Estimates, from a fitted model

Columns: ML-estimated E_g [eV]; ML-estimated θ_D [kelvin]
beryllium zinc oxide (Be0.26Zn0.74O): 4.1 520
K2ZnGeS4: 3.4 249
Ba4Sb3S7.2O0.8Cl: 2.2 207
Ta3H3N2O11: 3.7 321
Sr1.9Ca0.1Al2GeO7: 5.7 474
AlCuSe1.4Te0.6: 2.4 263
AsS1.805O0.095: 2.3 198
barium ytterbium iron oxide (BaYb2FeO5): 2.7 340
Ba0.75Mn0.25Cu2SiS4: 2.6 299
yttrium silver selenide (YAgSe2) (#156): 1.9 199
SnSe0.92O0.08: 0.9 189
K1.25Bi7.25Pb3.15Sr0.35Se15: 0.50 168
rhodium scandium selenide (Rh0.536Sc0.134Se2): 0.8 249
lithium zinc nickel nitride (LiZn0.75Ni0.25N): 1.8 536
Co0.98Ni0.02PS: 0.40 610
zirconium zinc bismuth oxide (Zr0.78ZnBi0.001O3.219): 4.3 491
SrPtS1.2O1.8: 1.4 260
AlSe2NCl4: 3.1 147
europium cobalt oxide (EuCoO3): 1.3 441
copper aluminum gallium oxide (CuAl0.89Ga0.11O2): 3.3 594
HfBe3S2Cl6: 4.2 223
B2Sn: 1.2 515
R-3m CsBiTe2: 0.59 147
BVO4: 3.0 460